Formula & Theory & Remark & Estimated Tauc gap [eV] \\
\hline
amorphous Sr49Ta35Y10Al6 oxide & ML-r²SCAN with HSE06's shift & a learned potential made the glass; this method failed a lab check & 5.2 \\
a-P$_{8}$Sb$_{53}$Se$_{26}$Te$_{13}$ & ML-r²SCAN with HSE06's shift & a learned potential made the glass; this method failed a lab check & 0.5 \\
a-Ta$_{0.67}$Te$_{0.23}$Zr$_{0.1}$O$_{2.335}$ & ML-r²SCAN with HSE06's shift & a learned potential made the glass; this method failed a lab check & 4.3 \\
a-Ge$_{4}$Si$_{26}$Te$_{70}$ & ML-r²SCAN with HSE06's shift & a learned potential made the glass; this method failed a lab check & 1.0 \\